compound & space group & functional & static ε$_r$ \\
\hline
monoclinic Gd7 Lu1 Nb8 O32 & C2 & ML-r2SCAN+U and HSE06 & 21.8 \\